According to ML-DFT (r2SCAN), LiBa₂InTe₃ (#164) has an electronic permittivity by r2SCAN of 6.6.
According to ML-DFT (r2SCAN), HfAl₃ (#194) has a bulk modulus of 114 GPa.
At the ML-r2SCAN+rVV10 level, monolayer ZrSe3 on Au(111) shows a unrelaxed work of separation of 0.9 J/m².
At the ML-r2SCAN+rVV10 level, melt-quenched amorphous Ge–Sb (70 at.% Ge and 30 at.% Sb) (remark: a learned potential made the glass) shows a Young's modulus of 57 GPa.
According to ML-DFT (r2SCAN), Ba6Ga10Al2O23(O2) (P1) has a mean electron effective mass of 0.6 m_e.
At the ML-r2SCAN+rVV10 level, HgGa2S2 (R-3m) (temperature: 300) shows a mean lattice thermal conductivity with one isotope of each element at 300 K by the Boltzmann equation in r2SCAN of 7 W/(m K).
At the ML-DFT (r2SCAN) level, spinel Lu₂CdSe₄ shows a mean electron effective mass of 0.19 m_e.
According to ML-r2SCAN+rVV10 with HSE06 band edges, a vacant Sr site (VSr) in Cs₂SrUSe₄ (#10) (in the growth that favours it most) (remark: further charges may be stable) has a formation energy with Fermi level in mid gap of 1.0 eV.
According to ML-r2SCAN with HSE06's shift, melt-quenched amorphous AlCaOxNy (Al:Ca = 87:13, O:N = 95:5) (remark: a learned potential made the glass; this method failed a lab check) has a predicted Tauc gap of 5.3 eV.
According to ML-DFT (r2SCAN), Y₅RhPt₄ (#123) has a plasma frequency of 5.9 eV.
At the ML-DFT (r2SCAN) level, Y₃Mg₃CuSi₂ (#189) shows a bulk modulus of 73 GPa.
At the ML-hybrid DFT (HSE06) level, a vacant Ge site (VGe) in NaGeGdO₄ (#82) (remark: further charges may be stable) shows a transition level above valence band (0/-1) of 2.8 eV.